These calculated values have been blurred a little, so none is exact.

Here the barrier to migration along the (0 0 1) plane for Be_i migration in wurtzite GaN (No. 186, +2 charge state) is given by approximate HSE06 as about 0.8 eV.
Method: approximate r²SCAN; property: ΔEm for 3D migration; structure: Ru_i migration in zincblende GaSb (No. 216, neutral, unpaired electrons: 2) (remark: The search reached its limit of time before it had tried every likely hop, so a lower path is likelier than usual); value: about 0.8 eV.
Approximate HSE06 | diffusion of Ca-site Al via Ca vacancies in fluorite-type CaF2 (No. 225, -1 charge state) | ΔEm for 3D migration | about 1.71 eV
Approximate r²SCAN puts the barrier to migration along the (0 0 1) plane for Au migration by the interstitial mechanism in La2O3 (P-3m1, hexagonal, charge +1) at 0.10 eV.
Estimated migration barrier along [0 1 0] for W_i migration in ordered crystalline InGaZnO4 (No. 10, +4 charge state) (remark: In r2SCAN a form with the displaced host atom further from the guest, or the host further rearranged, lies up to 0.8 eV below the lowest compact form) (approximate HSE06): about 1.3 eV.
According to approximate HSE06, the ΔEm for 3D migration for H_i migration in zircon-type ZrSiO4 (No. 141, -1 charge state) equals about 0.74 eV.
